# Approximate values from a learned model for materials that may not exist (not first-principles results)

ML-r2SCAN run on LaSi₂ deposited on c-BN(110) finished: interface energy = 2.77 J/m²
ML-r2SCAN run on C49-TiSi2 on ZnO(0001) finished: interface energy = -1.85 J/m²
ML-r2SCAN run on NbN deposited on AlN(0001̄) finished: interface energy = 0.23 J/m²
ML-r2SCAN run on Ir deposited on CdS(101̄0) finished: interface energy = 1.64 J/m²
ML-r2SCAN run on AuCu₃ deposited on β-Ga₂O₃(001) finished: interface energy = 1.73 J/m²
ML-r2SCAN run on NbS deposited on 6H-SiC(0001̄) finished: interface energy = 1.47 J/m²
ML-r2SCAN run on YRh₂ deposited on Ga₂AsP(110) finished: interface energy = 0.06 J/m²
ML-r2SCAN run on WIr deposited on AlGaSb₂(110) finished: interface energy = 0.85 J/m²
ML-r2SCAN run on V₂Ga₅ deposited on Ga₂AsSb(110) finished: interface energy = 1.02 J/m²
ML-r2SCAN run on ZrRu₂ deposited on AlN(0001) finished: interface energy = 1.80 J/m²
ML-r2SCAN run on Sc3CoC4 on AlGaAs2(001) finished: interface energy = -0.16 J/m²
ML-r2SCAN run on VGe₂ deposited on β-Ga₂O₃(100) finished: interface energy = 1.47 J/m²
ML-r2SCAN run on TaRu deposited on ZnS(001) finished: interface energy = 0.68 J/m²
ML-r2SCAN run on Lu on CdSe(0001) finished: interface energy = -2.72 J/m²
ML-r2SCAN run on In on AlAs(001) finished: interface energy = 0.42 J/m²
ML-r2SCAN run on MgLa on GaP(001) finished: interface energy = -1.88 J/m²